Rough figures, taken from calculations and perturbed at random

Formula  Space group  System  Theory  Remark  Result
monoclinic HfO2  P21/c  Ba on Hf's site next to S on O's site  approximate HSE06 hybrid DFT  the host may rearrange around Ba_Hf(0)  E_bind ((Ba(Hf)–S(O))⁺² formed from Ba(Hf)⁰ + S(O)⁺², > 0 is attractive) 3.93 eV
quartz (SiO2)  P3_221  germanium atom occupying a silicon lattice site neighboring interstitial oxygen  approximate HSE06 hybrid DFT  -  E_bind ((Ge(Si)–O(i))⁰ formed from Ge(Si)⁰ + O(i)⁰, > 0 is attractive) 0.27 eV